Neural-network predictions for real and hypothetical materials:

ML-r2SCAN+rVV10 run on (01-12)-oriented As1 Br1 Te1 surface [P3m1] finished: ionisation energy = 5.64 eV
ML-r2SCAN+rVV10 run on (110)-oriented Ga2 Ge1 S1 surface [I-42d] finished: ionisation energy = 5.22 eV
ML-r2SCAN+rVV10 run on bismuth pyrostannate (Bi2Sn2O7) [Fd-3m], (111) face finished: ionisation energy = 5.92 eV
ML-r2SCAN+rVV10 run on Rb2HgSnSe4 [I-42m], (001) surface finished: ionisation energy = 4.39 eV
ML-DFT (r2SCAN) run on (01-12)-oriented Ba3 Sb2 Te6 surface [R-3c] finished: ionisation energy = 4.44 eV
ML-DFT (r2SCAN) run on (100)-oriented Ca2 La1 O6 Ta1 surface [P2_1] finished: ionisation energy = 5.64 eV
ML-r2SCAN+rVV10 run on (001)-oriented C6H8N4O surface [P2_1/c] finished: ionisation energy = 5.86 eV
ML-DFT (r2SCAN) run on Tl2CaCeSe4 [P2/m], (001) surface finished: ionisation energy = 4.60 eV
ML-DFT (r2SCAN) run on Li2GeN2 [P-3m1], (0001) surface finished: ionisation energy = 2.72 eV
ML-r2SCAN+U+rVV10 run on (001)-oriented Cr2 Fe6 Ge1 Na6 O20 surface [P-1] finished: ionisation energy = 5.04 eV
ML-r2SCAN+rVV10 run on (111)-oriented Mg2 Se8 Ti3 surface [P2_13] finished: ionisation energy = 5.90 eV
ML-r2SCAN+rVV10 run on C4H4O2 [P-1], (100) surface finished: ionisation energy = 5.83 eV